Estimated by a model fitted to DFT

At the ML-estimated r2SCAN level, P_i diffusion in 4H-carborundum (q=0) shows a migration barrier of 1.45 eV.
According to ML-predicted HSE06, C_O–Na_i in alpha-aluminum(III) oxide (remark: shallow levels aren't counted) has a (+7/+5) CTL above the VBM of 0.66 eV.
At the ML-HSE06 level, N_O–P_Hf in ordered Hf0.5Zr0.5O2 [Pc] (an ordered alloy) (remark: shallow levels aren't counted) shows a (+6/+4) CTL above the VBM of 1.08 eV.
According to ML-estimated HSE06, Sr_Hf–Mn_i in m-hafnium(IV) oxide (remark: shallow levels aren't counted) has a (+1/0) CTL above the VBM of 2.51 eV.
According to ML-predicted HSE06, B on Ga's site next to Re on In's site in CuAu-I ordered InGaAs2 [P-4m2] (an ordered alloy) has a pair binding energy (neutral defects, positive means attraction) of -0.07 eV.
According to surrogate HSE06, As_N–Sr_Al in AlN (aluminium nitride) has a pair binding energy (As_N• + Sr_Al• ⇌ (As_N–Sr_Al)••, positive means attraction) of 2.03 eV.
At the estimated HSE06 level, W_Ga–K_i in GaN (gallium mononitride) shows a pair binding energy (W_Ga••• + K_i• ⇌ (W_Ga–K_i)••••, positive means attraction) of -1.29 eV.
According to surrogate HSE06, B_Ti–Cu_i in anatase titanium(IV) oxide has a pair binding energy (B_Ti′ + Cu_i• ⇌ (B_Ti–Cu_i)×, positive means attraction) of 0.84 eV.